These notes report only estimates from a machine-learned model of what the named methods would give, not calculations or measurements. Some random noise has been added.

With ML-predicted r2SCAN, the interfacial dopant segregation energy for an extra Cu atom between lattice sites placed at the PdCu3-on-SiGe(110) interface (remark: an idealized interface) is -1.36 eV.
Checked the ML-predicted r2SCAN segregation energy per atom (most stable interface position minus a position inside the semiconductor) for an interface between amorphous Al0.8Y0.2O1.5 and Ge(001) containing a single Al interstitial (remark: an idealized interface; a learned potential made the glass) and got -4.7 eV.
ML-predicted r2SCAN interface segregation energy (referenced to the dopant inside the semiconductor, negative if the best interface site attracts it) for In on a host lattice site sitting between the HfN film and the Si(110) surface (remark: an idealized interface): about -1.1 eV.
For a substitutional Zn atom at the SiGe(110) face beneath a layer of Sb (remark: an idealized interface), the best-site segregation energy (interface minus semiconductor interior) expected from ML-predicted r2SCAN is -0.8 eV.
Within ML-predicted r2SCAN, the energy of segregation (dopant at the optimal interface site minus dopant in the semiconductor) for the Ga_Si substitutional defect at the interface that Si(001) forms with amorphous Tb2O3 (remark: an idealized interface; a learned potential made the glass) comes to -0.2 eV.
